Neural-network predictions for materials that may not exist.

ML-DFT (r2SCAN) run on hexagonal Ti4SnC2As (P-6m2) finished: absorption cross section per unit volume of a small sphere in water from 400 to 700 nm = 13.6 μm²/μm³